Estimated by a model fitted to DFT

Interstitial Mo diffusion in Al2O3 [C2/m] (θ-phase, charge +1) was studied in ML-r2SCAN, where its migration barrier equals 0.6 eV.